Estimates, from a fitted model

ML-estimated ε_∞:
Ir3LaF15 is 2.97
MnBi0.15Sb1.85Te4 is 30.1
ZnCr2Te4 is 10.6
TbLiO2 is 3.45
MnMgNd2Se5 is 8.0
Bi2HgSe4 is 16.8
Bi5Sb3S12 is 12.7
HgFe2S4 is 8.5